Estimated by a model fitted to DFT

Task: estimate the ML-estimated DFT-r2SCAN result for diffusion of the S_Te-V_Te complex in Te1 Zn1 (F-43m, cubic) (zinc-blende, q=0).
Answer: migration barrier 1.92 eV

Task: estimate the ML-DFT-HSE06 result for Ti interstitial migration in In2 O3 (Ia-3, cubic) (bixbyite, q=+2).
Answer: migration barrier 1.65 eV

Q: What does estimated DFT-r2SCAN give for Co interstitial migration in S1 Zn1 (F-43m, cubic) (zinc-blende, q=+2)?
A: The migration barrier is 0.53 eV.

Q: What does estimated DFT-HSE06 give for Nb interstitial migration in Ga1 Sb1 (F-43m, cubic) (zinc-blende, q=+2)?
A: The migration barrier is 1.62 eV.

Task: estimate the surrogate DFT-r2SCAN result for W interstitial migration in O2 Zr1 (P42/nmc, tetragonal) (tetragonal, q=+2).
Answer: migration barrier 2.23 eV

Task: estimate the ML-predicted DFT-r2SCAN result for diffusion of the Na_Ga-V_Ga complex in Ga2 O3 (C2/m, monoclinic) (β-phase, q=-5).
Answer: migration barrier 1.89 eV

Task: estimate the ML-estimated DFT-r2SCAN result for Ru interstitial migration in Hf1 O2 (P21/c, monoclinic) (monoclinic, q=+3).
Answer: migration barrier 3.47 eV

Q: What does estimated DFT-r2SCAN give for I interstitial migration in Si (Fd-3m, cubic) (diamond-cubic, q=+1)?
A: The migration barrier is 1.79 eV.